Properties predicted by machine learning for real and hypothetical materials

Compound; Symmetry; System; Theory; Remark; Result
Pt2CaSi2; P4/nmm; -; ML-DFT (r2SCAN); -; ρ0 × λ 13.2 ×10⁻¹⁶ Ω m²
NiYSb; F-43m; N_Sb defect; ML-r2SCAN with HSE06 band edges; further charges may be stable; (+1/0) level's depth below the conduction band minimum 0.39 eV
Si (100) (Fd-3m)/Ca3BiN (100) (Pm-3m); -; -; ML-r2SCAN+rVV10 with HSE06 band edges; -; conduction band offset (Si relative to Ca3BiN) -0.10 eV
Fe3VBaF12; P-1; -; ML-r2SCAN+U; -; largest phonon band gap 13 cm^-1
Pt7Cu3; C2/m; -; ML-DFT (r2SCAN); -; average sound velocity 2.32 km/s
Rb2GeO2F4; C2/m; -; ML-DFT (r2SCAN); -; mh* (DOS) 18.2 m₀
AlLa2Ge2; C2/m; -; ML-DFT (r2SCAN); -; Poisson's ratio ν 0.241
BiPaRa2O6; Fm-3m; -; ML-DFT (r2SCAN); -; density 9.2 g cm⁻³
RuW3; Fm-3m; -; ML-DFT (r2SCAN); -; imaginary dielectric function ε2 (interband only) at 1 eV 46.6
Ga2CaSrO5; P21/c; -; ML-DFT (r2SCAN); -; m*_pol (electron) 0.58 m₀
CaSrSeTe; R3m; -; ML-r2SCAN+rVV10; -; vibrational Helmholtz energy A_vib at 1000 K -466 meV atom⁻¹
IrMg2La; Cmcm; -; ML-DFT (r2SCAN); -; elastic tensor component C13 49 GPa
Eu2PI2; P-3m1; -; ML-r2SCAN+rVV10; -; D(EF) 0.416 per eV per atom
MgSrSi; Pnma; neutral V_Sr defect, μ_Sr at the Sr-rich limit; ML-DFT (r2SCAN); -; formation energy before geometry optimization 2.94 eV
InBi3Ge2Se8; C2/m; -; ML-r2SCAN+rVV10; -; vibrational Helmholtz energy A_vib at 298 K -56 meV atom⁻¹
MoNb2O6; P42/n; -; ML-DFT (r2SCAN); -; electron polaron binding energy 81 meV
Ag3SrSi; P4/nmm; -; ML-DFT (r2SCAN); -; average sound velocity 2.09 km/s
La2Si3AgAl4; P-4m2; -; ML-DFT (r2SCAN); -; smallest eigenvalue of the unscreened plasma frequency tensor 2.66 eV
Mn2SiO6; Imm2; at T = 300 K; ML-r2SCAN+U; -; c-axis lattice thermal conductivity 23.9 W m⁻¹ K⁻¹
MgPt6B4; P-6m2; -; ML-DFT (r2SCAN); -; σ_abs/V for a small spherical nanoparticle in water at λ = 400–700 nm 14.7 μm²/μm³
Pd21Na14SeS28O2; Immm; -; ML-DFT (r2SCAN); -; predicted hydrostatic deformation potential of the gap (dE_g/dlnV) 0.05 eV
GaAsSb (Sb content 25%)–GaAs heterointerface on a (001) Al0.4375Ga0.5625P substrate; -; -; ML-HSE06 + SOC; -; predicted Eg(GaAs) 1.39 eV
Al2Pt2ZnMnHf2; P-4m2; -; ML-DFT (r2SCAN); -; relative change in magnetic moment per unit volumetric strain, (dM/M)/(dV/V) 0.89
Y2CuNi4W2O14; P-1; -; ML-r2SCAN+U and HSE06; -; wavenumber of the most intense infrared band 554 cm^-1